Machine-learning estimates, not calculations

α-Al2O3, complex of Zn substituting for Al and interstitial O at nearest-neighbour separation by ML-predicted HSE06 (remark: shallow levels aren't counted) => ε(0/-1) − E_V 1.93 eV
rock-salt MgO, Hf on Mg's site next to N on O's site by surrogate HSE06 (remark: shallow levels aren't counted) => transition level above valence band (+2/+1) 0.81 eV
bulk hexagonal BN, Br at a site normally held by N paired with substitutional Mg on the B site at nearest-neighbour distance by ML-estimated HSE06 (remark: shallow levels aren't counted) => +1/-1 ionization level above the VBM 4.49 eV
wurtzite GaN, interstitial Co next to interstitial Li by surrogate HSE06 (remark: shallow levels aren't counted) => +2/0 charge-state transition energy above the VBM 3.15 eV
beta-gallia, lithium substitutional on gallium neighboring vanadium in an interstitial position by ML-predicted HSE06 (remark: shallow levels aren't counted) => ε(0/1-) − Ev 4.08 eV
4H-SiC [P63mc], Si vacancy adjacent to one P atom in place of a host C atom by surrogate HSE06 (remark: shallow levels aren't counted) => energy of the +1/0 transition above the valence band top 0.45 eV
c-Si, Cr_i-Cu_i pair by ML-HSE06 (remark: shallow levels aren't counted) => ε(+1/0) referenced to the valence band edge 1.07 eV
quartz-type GeO2, Ca on Ge's site next to interstitial Na by ML-HSE06 (remark: shallow levels aren't counted) => transition level above valence band (+1/0) 1.66 eV
polar orthorhombic HfO2, Se occupying one O site and one Si atom in place of a host Hf atom side by side by ML-estimated HSE06 (remark: shallow levels aren't counted) => location of ε(+4/+2) above the valence band edge 1.44 eV
α-SnO [P4/nmm], 1NN complex of one Mo atom in place of a host Sn atom with Y at a site normally held by Sn by ML-predicted HSE06 (remark: shallow levels aren't counted) => ε(+2/+1) referenced to the valence band edge 0.24 eV
bulk 2H-MoS2, sodium substituting for molybdenum next to a missing molybdenum atom by estimated HSE06 (remark: shallow levels aren't counted) => transition level above valence band (-2/-3) 1.17 eV
anatase TiO2, one Sc atom in place of a host Ti atom as a nearest neighbour of a single O interstitial by estimated HSE06 (remark: shallow levels aren't counted) => +2/+1 ionization level above the VBM 0.76 eV
C [Fd-3m], P on C's site next to Se on C's site by estimated HSE06 (remark: shallow levels aren't counted) => transition level above valence band (-1/-2) 5.3 eV
rhombohedral LaAlO3, complex of a vacant O site and one Ni atom in place of a host Al atom at nearest-neighbour separation by ML-predicted HSE06 (remark: shallow levels aren't counted) => transition level above valence band (+2/+1) 1.19 eV
cubic Y2O3 [Ia-3], nearest-neighbor pair of silicon on the oxygen site and substitutional carbon on the oxygen sublattice by ML-HSE06 (remark: shallow levels aren't counted) => (+8/+6) level measured from the valence band maximum 0.91 eV
wurtzite ZnO [P63mc], Cd_Zn-Li_Zn pair by ML-predicted HSE06 (remark: shallow levels aren't counted) => 0/-1 level relative to the VBM 0.9 eV